Estimates, from a fitted model

# ML-estimated band gap [eV]; ML-estimated linear thermal expansion coefficient [10⁻⁶/K]; ML-estimated thermal conductivity λ [W/(m K)]; ML-estimated bulk modulus [gigapascals]
CaLiP = 2.3 16.0 5.1 51
AgRb3Te2 = 2.6 29.1 0.84 14.7
Li1.92Na0.08CoS2O8 = 4.2 15.6 2.71 52
Na2.96Li0.04Sb = 1.1 28.3 1.61 21.5
LiZn0.9Cd0.1As = 1.3 17.2 3.70 57
In0.53Ga0.47Bi0.01As0.99 = 0.67 5.9 7.5 65
Eu2GdO6Ta = 2.0 8.7 2.21 133
NiSSn = 0.40 13.2 2.84 101
IrSbSe (P21/c) = 1.0 7.4 8.5 147
BaS4SiZn = 4.3 13.1 1.26 39.0
BiORu (P21/c) = 0.47 10.1 4.41 143
NaErSe0.16S1.84 = 3.7 16.7 2.58 49.6
Ho2P4S16Zn3 = 2.9 11.2 1.31 34.8
Na3.7Cu0.08Ni0.92TeO6 = 2.7 20.7 2.82 85
HfSSe = 1.5 12.3 6.0 37.4
Bi6ClK3O10 = 2.9 22.2 1.03 30.1
Au4GaSbSe9 (Aea2) = 0.9 14.1 0.60 31.4
TaCu2.98Ag0.02S4 = 2.8 10.7 3.51 44.5
Li2MnO8Sn3 = 2.7 11.4 3.88 131
AgNd2O6Ta (P21/c) = 3.3 8.2 1.19 134
As2Rb2S6Si = 2.4 29.5 0.89 16.6
TeBr3 = 2.2 34.4 0.63 10.7
ZrH2SO6 = 5.6 12.5 2.80 58
Cd2PHO5 = 4.5 9.1 2.59 79